Surrogate-model predictions

| Formula | Case | Functional | Remark | Result |
|---|---|---|---|---|
| baddeleyite (ZrO2) | complex of Cu substituting for Zr and substitutional Y on the Zr sublattice | estimated HSE06 | - | binding energy (positive if they attract) (Cu_Zr(-1) + Y_Zr(-1) → Cu_Zr–Y_Zr(-2)) 0.23 eV |
| cuprite Cu2O | vacancy of Cu next to interstitial C | estimated HSE06 | shallow levels aren't counted | transition level above valence band (+1/0) 1.29 eV |